# Surrogate-model predictions

crystal & symmetry & case & theory & remark & result \\
\hline
P-43m Cu3NbSe4(100) on F-43m InP(100), fit 2 & - & - & ML-r2SCAN+rVV10 with HSE06 band edges & - & band offset VBM(film) − VBM(substrate) -0.87 eV \\
C2/m Sb2AsS2(20-1) on C2221 Y3TaO7(010) & - & - & ML-r2SCAN+rVV10 with HSE06 band edges & - & band offset VBM(film) − VBM(substrate) 2.77 eV \\
Ba3MgUS6 & R-3c, No. 167 & N_S & ML-r2SCAN with HSE06 band edges & further charges may be stable & (0/−1) CTL above the VBM 1.09 eV \\
AuGaSiO5 & Aem2, No. 39 & - & ML-r2SCANh & - & optical permittivity ε_opt 3.19 \\